Estimated by a model fitted to DFT

Task: estimate the estimated HSE06 result for an O interstitial next to a K interstitial in 4H-SiC.
Answer: association energy for (K(i)–O(i))[−] from K(i)[+] + O(i)[2−] (positive if bound) 1.49 eV

Task: estimate the ML-predicted HSE06 result for an O-site vacancy next to a Be substitutional on Al in α-Al2O3 (space group R-3c).
Answer: association energy for neutral pair from neutral constituents (positive if bound) 3.97 eV

Task: estimate the estimated HSE06 result for a Fe interstitial next to an In substitutional on Hf in monoclinic HfO2 (space group P2_1/c).
Answer: association energy for neutral pair from neutral constituents (positive if bound) 3.56 eV